Estimated by a model fitted to DFT

Compound & Theory & Remark & Work of separation [J/m²] \\
\hline
P63cm GdInO3(11-20) on Pnma CuSbS2(001) & ML-estimated r2SCAN+rVV10 & - & 0.89 \\
Ti (0001)/SiO2 (101) (I-42d) & ML-estimated r2SCAN+rVV10 & this method failed a lab check: work of separation & 3.22 \\
Fm-3m TiC(100) on Fm-3m ZrN(100) & ML-estimated r2SCAN+rVV10 & - & 1.82 \\
CdP2 (110)/ZnAl2Se4 (100) & ML-estimated r2SCAN+rVV10 & - & 0.24 \\
CaMgC2O6 (10-14)/Li3Sb (111) & ML-estimated r2SCAN+rVV10 & - & 0.85 \\
SrHg (110)/VTc (110) & ML-estimated r2SCAN+rVV10 & - & 2.26 \\
ThNi2 (0001)/BaGeO3 (001) & ML-estimated r2SCAN+rVV10 & this method failed a lab check: work of separation & 0.94 \\
Ti5Se4 (110)/Ti3O (10-10) & ML-estimated r2SCAN+rVV10 & - & 2.11 \\
IrO2 (110)/CaBr2 (110) & ML-estimated r2SCAN+rVV10 & this method failed a lab check: work of separation & 1.03 \\
V6Si5 (010)/ZrCl2 (0001) & ML-estimated r2SCAN+rVV10 & this method failed a lab check: work of separation & 0.3 \\
W2B (101)/trigonal GeO2 (10-10) & ML-estimated r2SCAN+rVV10 & this method failed a lab check: work of separation & 3.36 \\
NbTe2 (10-1)/NaScO2 (10-14) & ML-estimated r2SCAN+rVV10 & this method failed a lab check: work of separation & 0.28 \\
V3Ge (100)/PrOBr (001) & ML-estimated r2SCAN+rVV10 & this method failed a lab check: work of separation & 0.55 \\
Nb2GaC (0001)/YIr2 (110) & ML-estimated r2SCAN+rVV10 & - & 5.3 \\
Ge4As2Te7 (0001)/rhombohedral GeTe (11-20) & ML-estimated r2SCAN+rVV10 & - & 0.32 \\
Pd (100)/Y2C (0001) & ML-estimated r2SCAN+rVV10 & - & 4.2 \\
BaZrO3 (100)/CaS (100) & ML-estimated r2SCAN+rVV10 & - & 1.48 \\
β-W (100)/PrN (100) & ML-estimated r2SCAN+rVV10 & this method failed a lab check: work of separation & 3.38 \\
Fm-3m ZrB12(100) on I-42m Cu2ZnGeS4(001) & ML-estimated r2SCAN+rVV10 & this method failed a lab check: work of separation & 1.58 \\
P4/nmm TaMoN(001) on Pa-3 ZnSe2(110) & ML-estimated r2SCAN+rVV10 & this method failed a lab check: work of separation & 1.41 \\
RuO2 (101)/FeAs2 (010) & ML-estimated r2SCAN+rVV10 & this method failed a lab check: work of separation & 1.36 \\
Ta2Te3 (20-1)/BaAu2O4 (110) & ML-estimated r2SCAN+rVV10 & this method failed a lab check: work of separation & 0.64 \\
MgAg (110)/Nb2Se9 (001) & ML-estimated r2SCAN+rVV10 & this method failed a lab check: work of separation & 1.14 \\
SrPd2 (110)/NaRhO2 (0001) & ML-estimated r2SCAN+rVV10 & this method failed a lab check: work of separation & 1.2 \\